Surrogate-model predictions (not calculations):

[ML-r²SCAN+rVV10] BiCl3(0001) (R-3) covered by Nb(110) (Im-3m) (remark: this method failed a lab check): work of separation = 1.81 J m-2